Approximate values: calculated results with some random noise added.

[approximate HSE06 with spin–orbit coupling] The Ev(first layer) - Ev(second layer) for the junction between cadmium telluride and Cd0.8125Zn0.1875Te (substrate: CdTe(001)) is about 0.05 eV.
At the approximate r2SCAN+rVV10 level, the interfacial work of separation for a film of AlInP2 (100) [zincblende (110)] on Ba2ZrO4 (001) is about 0.7 J m-2.
The approximate HSE06 hybrid DFT value of the Eb (energy cost of separating the pair) for neutral defects for the H–H complex (H(i)–H(i)) in antiferrodistortive strontium titanate (remark: sensitive to the host's soft mode; the perfect host can distort, which the reference lacks) is -0.11 eV.
The approximate HSE06 hybrid DFT number for the Eb (energy cost of separating the pair) for neutral defects of the Mg–W complex (Mg(In)–W(In)) in bixbyite indium oxide is 3.22 eV.
